# Estimates from a network trained on simulations for possibly hypothetical materials (not first-principles results)

At the ML-r2SCAN with hybrid band edges level, a film of a-Zn0.9Ge0.1O1.1 on gallium nitride (remark: a learned potential made the glass; this method failed a lab check) shows an electron barrier of -0.42 eV.
According to an ML model of a learned potential, amorphous S49Te26Si18Ga7 has a density of 3.14 g/cm³.
At the ML-r2SCAN meta-GGA level, TmSeBr (Pmmn) shows an electronic permittivity by r2SCAN of 4.76.
At the ML-r2SCAN meta-GGA level, BiAsO3 (P-1) shows a shear modulus of 21.7 GPa.
At the ML-r2SCAN+rVV10 with HSE06 band edges level, a barium oxide (100)/ruthenium monosilicide (100) stack shows a valence offset (film less substrate) of -2.04 eV.
According to ML-r2SCAN meta-GGA, Ca3Lu on an a-Al2O3 substrate (remark: a learned potential made the glass) has a unrelaxed work of separation of 3.17 J/m².
According to ML-r2SCAN+rVV10, amorphous Zr44Sn30Ta26 oxide (remark: a learned potential made the glass) has a formation energy of -2.93 eV/atom.
At the ML-HSE06 hybrid DFT level, the (001) face of SbBF8 (Cmcm) (from the bulk band edges) shows an ionization potential of 12.02 eV.
At the ML-r2SCAN meta-GGA level, InLa2N3 (I41/a) shows a mean electron effective mass of 0.67 electron masses.
According to ML-r2SCAN+rVV10 with HSE06 band edges, In on Cd's site in Cd3Te2Se (Cc) (in the growth that favours it most) (remark: further charges may be stable) has a formation energy with Fermi level in mid gap of -0.17 eV.
According to ML-HSE06 with spin-orbit coupling where it matters, ZnCdTi2N4 (Pmc21) has a mean electron effective mass of 1.16 electron masses.
According to ML-r2SCAN meta-GGA, the dilute limit of Cr doping in Pd (palladium) (P63/mmc) has a heat of solution from its element of -0.61 eV.